# Neural-network predictions (not first-principles results)

Within ML-r²SCAN+rVV10, quasi-harmonic to first order, CsPt2Se3 in R-3m, No. 166 is found to have an α_V/3 at room temperature (r2SCAN) of 12 ppm/°C.
Ca6Bi6PbAu6 in Cmmm, No. 65 was studied in ML-r²SCAN, quasi-harmonic to first order, where its α_V/3 at room temperature (r2SCAN) equals 19 ppm/°C.
Nd2NI3 in C2/m was studied in ML-r²SCAN, quasi-harmonic to first order, where its α_V/3 at room temperature (r2SCAN) equals 17 ppm/°C.
Within ML-r²SCAN, quasi-harmonic to first order, YRu3B2 in P6/mmm, No. 191 is found to have an α_V/3 at room temperature (r2SCAN) of 8 ppm/°C.
Within ML-r²SCAN, quasi-harmonic to first order, Co3Nb2B2 in Cmmm is found to have an α_V/3 at room temperature (r2SCAN) of 7 ppm/°C.
Within ML-r²SCAN+rVV10, Cs6YZn3GaTe9 in P-1, No. 2 is found to have an average linear thermal expansivity at room temperature of 23 ppm/°C.
BaSn4O9 in Pmmn, No. 59 was studied in ML-r2SCAN, where its average linear thermal expansivity at room temperature equals 5 ppm/°C.
ScBO3 in Pbcn, No. 60 was studied in ML-r²SCAN, quasi-harmonic to first order, where its α_V/3 at room temperature (r2SCAN) equals 5 ppm/°C.
Ge2TeS3 in I-4, No. 82 was studied in ML-r²SCAN+rVV10, quasi-harmonic to first order, where its α_V/3 at room temperature (r2SCAN) equals 12 ppm/°C.
CuHf2O5 in P212121, No. 19 was studied in ML-r²SCAN+rVV10, quasi-harmonic to first order, where its α_V/3 at room temperature (r2SCAN) equals 6 ppm/°C.
Within ML-r²SCAN, quasi-harmonic to first order, NaAl4SiRh3O13 in P21/c, No. 14 is found to have an α_V/3 at room temperature (r2SCAN) of 6 ppm/°C.
Within ML-r²SCAN, quasi-harmonic to first order, Fr2PdH6 in Fm-3m is found to have an α_V/3 at room temperature (r2SCAN) of 29 ppm/°C.
Within ML-r²SCAN+rVV10, Sr4TeSe3 in P-43m, No. 215 is found to have an average linear thermal expansivity at room temperature of 7 ppm/°C.
Ca2PbTiO6 in P-4n2, No. 118 was studied in ML-r²SCAN, quasi-harmonic to first order, where its α_V/3 at room temperature (r2SCAN) equals 9 ppm/°C.
BiVO4 in P213 was studied in ML-r²SCAN, quasi-harmonic to first order, where its α_V/3 at room temperature (r2SCAN) equals 13 ppm/°C.
Within ML-r2SCAN, Mo4Ni2N in Fd-3m, No. 227 is found to have an average linear thermal expansivity at room temperature of 7 ppm/°C.
Within ML-r²SCAN, quasi-harmonic to first order, Ac2Si2O7 in P21/c, No. 14 is found to have an α_V/3 at room temperature (r2SCAN) of 5 ppm/°C.
Ga2Ag7B2PO12 in P63mc was studied in ML-r2SCAN, where its average linear thermal expansivity at room temperature equals 8 ppm/°C.
CsCaF3 in Pm-3m, No. 221 was studied in ML-r²SCAN, quasi-harmonic to first order, where its α_V/3 at room temperature (r2SCAN) equals 21 ppm/°C.
Within ML-r2SCAN, PdPt in Fm-3m, No. 225 is found to have an average linear thermal expansivity at room temperature of 11 ppm/°C.
Within ML-r²SCAN, quasi-harmonic to first order, KRuTeO6 in P312, No. 149 is found to have an α_V/3 at room temperature (r2SCAN) of 9 ppm/°C.
Within ML-r2SCAN, As2O5 in Pnna, No. 52 is found to have an average linear thermal expansivity at room temperature of 6 ppm/°C.
HoSi3Sb4C6 in I4cm was studied in ML-r²SCAN, quasi-harmonic to first order, where its α_V/3 at room temperature (r2SCAN) equals 6 ppm/°C.
Within ML-r²SCAN, quasi-harmonic to first order, YCu2O4 in I41/a, No. 88 is found to have an α_V/3 at room temperature (r2SCAN) of 7 ppm/°C.